At the ML-DFT-r2SCAN level, the Lu-Al-Ga-Fe compound Lu2AlGa3Fe4 (I4/mmm, no. 139) shows a Js of 0.432 T. According to ML-DFT-r2SCAN, the Ti-Ni-Mg compound Ti2NiMg3 (Cmmm, no. 65) has a reflectivity at the bottom of the spectral dip of 50.7 %. According to ML-r2SCAN+U and PBEsol+U, Co5Sn2Ge3Sb10O30 (P21/c, no. 14) has a highest infrared intensity among the vibrational modes of 2742 km/mol. At the ML-DFT-r2SCAN level, the Ru-In compound RuIn2 (P4/mmm, no. 123) shows an αs (opaque sample) of 45.2 %. At the ML-r2SCAN+U+rVV10 level, Tl6Fe2O5 (Cm) shows a normalized volume derivative of the magnetic moment, (V/M)(dM/dV) of 0.08. At the ML-DFT-r2SCAN level, Co36Ni35B29 glass (remark: a learned potential made the glass) shows a mean number of nearest neighbours of 11.8. According to ML-r2SCAN shifted to the HSE06 gap, RbBe2(AlO3)F2 (R-3c, no. 167) has an Abbe no. of 96. According to ML-DFT-r2SCAN, Fe8Co9B6SbN3 (P4/mmm, no. 123) has an electronic density of states at the Fermi level N(EF) of 0.482 per eV per atom. According to ML-r2SCAN+rVV10, HfTaTe (P4/nmm) has a mean imaginary part of the interband dielectric function from 800 to 2500 nm of 17.2. At the ML-DFT-r2SCAN level, the Sc-Ru-Au compound Sc5Ru4Au (P4/mmm, no. 123) shows a universal anisotropy index A^U of 0.34. At the ML-r2SCAN+U shifted to the HSE06 gap level, BiMgIO6 (P-31c, no. 163) shows a long-wavelength refractive index of 2.09. At the ML-DFT-r2SCAN level, the Ti-Hg-Bi compound Ti10Hg3Bi3 (P-62m, no. 189) shows a vF,rms of 1.90 ×10⁵ m/s. According to ML-DFT-r2SCAN, the (100) surface of LiNSe (Pnma) has a scalar surface stress ½ Tr f (positive if tensile) of 0.08 N/m. According to ML-HSE06+SOC, an In0.375Ga0.625P/Hg0.0625Mg0.9375S heterostructure, strained to GaP (001) has a predicted energy gap of the second layer of 3.52 eV. At the ML-r2SCAN+rVV10 level, NaTlAg2SeS (P21) shows a predicted Eg^dir (with SOC) of 1.23 eV. According to ML-DFT-r2SCAN, pyrochlore Sm2Ti2O7 has a C44 of 108.9 GPa. At the ML-DFT-r2SCAN level, the Pd-Cu compound Pd3Cu2 (Cmmm, no. 65) shows a V/N of 13.7 Å³ per atom. At the ML-r2SCAN+U level, the strontium aluminum ruthenium oxide Sr3AlRuO6 (C2/c, no. 15) (300 K) shows an off-diagonal contribution to lattice thermal conductivity in percent of 10.3. At the ML-DFT-r2SCAN level, the Fe-Ir-Pt compound FeIr2Pt5 (Fmmm, no. 69) shows a lowest free-carrier plasma energy of 3.63 eV. At the ML-DFT-r2SCAN level, the magnesium vanadium nitride MgV2N28 (P1, no. 1) shows a κ_min of 0.734 W/(m K). At the ML-r2SCAN+SOC level, Ag2AsPBr6F6 (P-1, no. 2) shows a valence-band spin splitting Δv of 0.00 meV. According to ML-r2SCAN+rVV10, ThMnSbTe4 (P-42m) has a transverse contraction ratio of 0.287. According to ML-DFT-r2SCAN, Ca5(TaO4)3Cl (P63/m, no. 176) has a predicted hydrostatic deformation potential of the lowest direct gap (dE/d ln V) of -0.93 eV. At the ML-DFT-r2SCAN level, Ca6MgZnSb4O18 (P212121) shows a C33 of 244 GPa.